# Predictions of a model fitted to DFT for real and hypothetical materials (not first-principles results)

ML-r2SCAN, quasi-harmonic to first order run on Ta10SnSe11 (P31m) finished: r2SCAN-calculated average linear thermal expansivity at T = 300 K = 8.5 ppm/°C
ML-r2SCAN+rVV10, quasi-harmonic to first order run on Ti5Co2Ru8Sn2Si3 (C2/m) finished: r2SCAN-calculated average linear thermal expansivity at T = 300 K = 6.9 ppm/°C
ML-r2SCAN+rVV10 run on SrAu2S2 (I41/amd) finished: α_V/3 at 300 K = 10.3 ppm/°C
ML-r2SCAN, quasi-harmonic to first order run on LiNi4Zn8 (I4/mmm) finished: r2SCAN-calculated average linear thermal expansivity at T = 300 K = 15.7 ppm/°C
ML-r2SCAN, quasi-harmonic to first order run on Sc2TiN3 (I4/mmm) finished: r2SCAN-calculated average linear thermal expansivity at T = 300 K = 7.9 ppm/°C
ML-r2SCAN, quasi-harmonic to first order run on Al3NS3 (R3c) finished: r2SCAN-calculated average linear thermal expansivity at T = 300 K = 5.0 ppm/°C
ML-DFT-r2SCAN run on Y8MoOs3 (R-3m) finished: α_V/3 at 300 K = 8.3 ppm/°C
ML-r2SCAN, quasi-harmonic to first order run on Tl2LaSb3S10 (P23) finished: r2SCAN-calculated average linear thermal expansivity at T = 300 K = 21.6 ppm/°C
ML-DFT-r2SCAN run on YC12 (Fm-3m) finished: α_V/3 at 300 K = 3.8 ppm/°C
ML-r2SCAN, quasi-harmonic to first order run on Mg4Ta2O9 (P-3c1) finished: r2SCAN-calculated average linear thermal expansivity at T = 300 K = 8.2 ppm/°C
ML-DFT-r2SCAN run on SrTiC (P4/nmm) finished: α_V/3 at 300 K = 10.4 ppm/°C
ML-DFT-r2SCAN run on Ba2GaSbO6 (I-4) finished: α_V/3 at 300 K = 10.1 ppm/°C